Approximate values from a learned model for possibly hypothetical materials

Calculations on Nd3Y3Sc6TeO21 (I-4m2) with ML-DFT-r2SCAN yield an electronic permittivity by r2SCAN of 4.25.

With ML-DFT-HSE06, we obtain for NaTi2F12 (P-1) an electronic permittivity of 2.32.

With ML-DFT-HSE06, we obtain for RbCuBr2F (P2/c) an electronic permittivity of 3.27.

With ML-DFT-HSE06, we obtain for Ca3MgS4 (Im-3m) an electronic permittivity of 4.68.

Calculations on Na2La2Ti2P9O30 (C2/c) with ML-DFT-HSE06 yield an electronic permittivity of 2.71.

With ML-DFT-r2SCAN, we obtain for MgZnScAlSe5 (R3m) an electronic permittivity by r2SCAN of 6.30.

Calculations on Na2MoO4 (P-1) with ML-DFT-r2SCAN yield an electronic permittivity of 2.68.

With ML-HSEsol, we obtain for Cs7Y7Hg7Te24Se3 (P3m1) an electronic permittivity of 7.26.

Calculations on CuC2O2N2H10I2 (P-1) with ML-DFT-HSE06 yield an electronic permittivity of 3.33.

With ML-DFT-r2SCAN, we obtain for Rb2MgTe2 (Cmc21) an electronic permittivity of 4.17.

Calculations on Na3Y3US8 (R-3m) with ML-DFT-r2SCAN yield an electronic permittivity by r2SCAN of 4.82.

With ML-DFT-r2SCAN, we obtain for Ca3Bi2Te6 (P3112) an electronic permittivity of 12.6.

Calculations on MgCdSe2 (I-42d) with ML-r²SCAN and r²SCAN+rVV10 yield an electronic permittivity of 5.15.

With ML-DFT-r2SCAN, we obtain for Ga2OF4 (R-3m) an electronic permittivity of 2.52.

Calculations on RaCO3 (Pbcm) with ML-DFT-r2SCAN yield an electronic permittivity by r2SCAN of 2.81.

Calculations on BiAuO2 (R-3m) with ML-DFT-r2SCAN yield an electronic permittivity by r2SCAN of 6.54.

Calculations on Rb3Na6GaB2O9 (Pmmn) with ML-HSE06, on the structure from r²SCAN+rVV10 yield an electronic permittivity in HSE06 of 2.51.

With ML-DFT-HSE06, we obtain for AgCa2TlSe4 (I-42m) an electronic permittivity of 5.50.

Calculations on Ba6Ca4O15 (Cmm2) with ML-DFT-r2SCAN yield an electronic permittivity by r2SCAN of 3.53.

With ML-r²SCAN and r²SCAN+rVV10, we obtain for CsLiInBr3 (I-4) an electronic permittivity of 3.47.

With ML-DFT-r2SCAN, we obtain for MgMnS2 (R3m) an electronic permittivity of 4.50.

With ML-DFT-r2SCAN, we obtain for Rb2Bi11P2HO23 (P21/c) an electronic permittivity of 4.64.

With ML-DFT-r2SCAN, we obtain for LiBiO2 (P4/nmm) an electronic permittivity by r2SCAN of 7.51.

Calculations on Mg2CdS3 (P-3m1) with ML-DFT-r2SCAN yield an electronic permittivity of 5.77.

With ML-DFT-r2SCAN, we obtain for CaIrO2Cl (C2/m) an electronic permittivity by r2SCAN of 4.70.

With ML-r²SCAN and r²SCAN+rVV10, we obtain for Sr2SiS4 (P21/m) an electronic permittivity of 4.40.

Calculations on Sr2CoPdO4 (Pc) with ML-DFT-r2SCAN yield an electronic permittivity by r2SCAN of 6.26.

With ML-DFT-HSE06, we obtain for LiTlHNbO3 (C2) an electronic permittivity of 4.76.

Calculations on Rb2ZrS4 (Pbca) with ML-r²SCAN and r²SCAN+rVV10 yield an electronic permittivity of 4.38.

Calculations on K2CdSiS4 (P-1) with ML-HSE06, on the structure from r²SCAN yield an electronic permittivity in HSE06 of 3.75.

Calculations on Na2MgSc2ZnAg2F14 (Imma) with ML-DFT-HSE06 yield an electronic permittivity of 2.15.

With ML-DFT-r2SCAN, we obtain for Cs3GaO3 (P21/c) an electronic permittivity of 3.27.